# Approximate values from a learned model for known or invented materials

At the ML-r2SCAN level, Ti2VNi (P4/mmm) shows a modulus of rigidity (G) of 51 GPa.

At the ML-r2SCAN level, Mg2Ge (Fm-3m) shows an electronic part of the relative permittivity at the r²SCAN level of 13.3.